Estimates for ideal, clean interfaces

crystal  theory  remark  work of separation [J m-2]
Ru(0001) on a rhenium trioxide-type ReO3(110) substrate  estimated r²SCAN+rVV10  this method has passed no lab check, and failed one on pairs that react  1.3
Cd(0001) on an α-MoB-type WB(112) substrate  estimated r²SCAN+rVV10  this method has passed no lab check, and failed one on pairs that react  1.74
rhombohedral RbHoSe2(0001) on a cubic Ar(100) substrate  estimated r²SCAN+rVV10  -  0.07
tetragonal BaTiO3(110) on an orthorhombic Ta3N5(110) substrate  estimated r²SCAN+rVV10  -  1.56
Pm-3m SrMg(100) on Pm-3m Mg3NF3(100)  estimated r²SCAN+rVV10  this method failed a lab check: work of separation  1.15
cubic BP(111)A on a cubic GaN(111)A substrate  estimated r²SCAN+rVV10  -  4.25
hexagonal Ti(10-10) on a fcc Ac(100) substrate  estimated r²SCAN+rVV10  -  2.36
cubic Rb2TeCl6(111) on a rhombohedral GeSb2Te4(0001) substrate  estimated r²SCAN+rVV10  -  0.22
orthorhombic ZrTe5(010) on a trigonal La2O3(0001) substrate  estimated r²SCAN+rVV10  this method failed a lab check: work of separation  0.32
cubic Cu3Au(100) on a rock-salt NdS(100) substrate  estimated r²SCAN+rVV10  -  1.74
tetragonal Zr5Te4(110) on a tetragonal CsAgO(110) substrate  estimated r²SCAN+rVV10  this method failed a lab check: work of separation  0.85
P-62m SrP(10-10) on Pm-3m SrZrO3(100)  estimated r²SCAN+rVV10  -  1.31